Predictions of a model fitted to DFT for possibly hypothetical materials (not calculations)

compound & symmetry & functional & G [GPa] \\
\hline
monoclinic Mg$_{7}$Al$_{7}$In$_{7}$SnS$_{29}$ & #4 & ML-r2SCAN+rVV10 & 20 \\
trigonal glycine & #144 & ML-r²SCAN & 10 \\
cubic Li$_{3}$TiGe$_{4}$Ir$_{6}$Pt$_{2}$ & #225 & ML-r²SCAN & 81 \\
Y27SiB53 & P-6m2 & ML-r²SCAN & 139 \\